melt-quenched amorphous Te39As16Ta14Se31 by ML-r2SCAN with HSE06's shift (remark: a learned potential made the glass; this method failed a lab check) => estimated Tauc gap energy E_T 1.02 eV
a-ZrO2/BaNi interface by ML-DFT-r2SCAN (remark: a learned potential made the glass) => work per unit area to separate the interface without relaxation 2.40 J/m2
LiPH2S2 [C2/m] by ML-DFT-HSE06 => estimated electronic band gap 3.77 eV
Mn8Ga6Ge5 [R-3m] by ML-DFT-r2SCAN => formation energy -0.08 eV/atom